Within ML-r2SCAN+rVV10, the orthorhombic Cd2Mg2RbAs3 (010) surface (space group No. 47) is found to have a specific surface energy of 0.58 J m-2. orthorhombic Ca3TeO4Br2 (space group No. 38) was studied in ML-DFT-r2SCAN, where its estimated band gap equals 4.03 eV. Within ML-r2SCAN+rVV10 with HSE06 band edges, Pd(001) on NaF(001) (rock salt structure) is found to have an n-type Schottky barrier of 4.47 eV. Within ML-r2SCAN+rVV10, a hexagonal PbI2(0001) [4H polytype]/cubic Si(110) junction, fit 2 (remark: this method failed a lab check) is found to have a work per unit area to separate the interface into two free surfaces of 0.24 J m-2. Within ML-DFT-HSE06, hexagonal AgBaAs (space group No. 194) is found to have an optical permittivity ε_opt of 11.4. The (001) surface of Pt6Cu5In (space group P2/m) was studied in ML-DFT-r2SCAN, where its *NH3 adsorption energy ΔE from r2SCAN equals -0.86 eV. Within ML-DFT-HSE06, CoPdTe4 (space group P2/m) is found to have an estimated band gap of 0.00 eV. Within an ML model of a learned potential, glassy Si–As–Te–Se (21 at.% Si, 15 at.% As, 5 at.% Te and 59 at.% Se) is found to have a density of 3.54 g/cm3. the LaZn/ZnTe(001) interface was studied in ML-DFT-r2SCAN, where its interfacial energy σ equals -1.33 J m-2. Within ML-r2SCAN, quasi-harmonic to first order, RuNi3B4 (space group Pm) is found to have an average linear CTE at 300 K (r2SCAN) of 8.6 ×10⁻⁶ K⁻¹. In0.6875Ga0.3125As/In0.375Al0.625As0.5P0.5 on GaAs(001) was studied in ML-HSE06+SOC (remark: this method failed a lab check), where its valence band offset ΔE_v (positive if lower in In0.375Al0.625As0.5P0.5) equals 0.73 eV. Antisite magnesium on the barium sublattice in tetragonal Ba4MgO5 (space group No. 119) (in the growth that favours it most) was studied in ML-r2SCAN with HSE06 band edges (remark: further charges may be stable), where its defect formation enthalpy with the Fermi energy at midgap equals 1.30 eV. ScAl3 on Ga2AsP(001) was studied in ML-r2SCAN with HSE06 band edges (remark: this method failed a lab check), where its n-type Schottky barrier equals 0.81 eV. Within an ML model of a learned potential, glassy Si-Ta-Sr-O-N (cation ratio Si:Ta:Sr = 67:20:13, N/(N+O) = 0.37) is found to have a density of 4.11 g/cm3. Within ML-r2SCAN+rVV10, glassy Ge–Te–Se (13 at.% Ge, 44 at.% Te and 43 at.% Se) (remark: a learned potential made the glass) is found to have an E of 16.5 GPa. Within ML-r2SCAN+rVV10 with HSE06 band edges, the interface between Pt3Sn(111) and CaO(110) is found to have an n-type Schottky barrier of 2.53 eV.